Machine-learning estimates, not calculations

crystal & system & theory & binding energy of the complex for neutral pair from neutral constituents (positive means attraction) [eV] \\
\hline
zinc-blende Si0.5Ge0.5 & beryllium-lithium pair (Be_i–Li_i), an ordered alloy & ML-HSE06 & 0.36 \\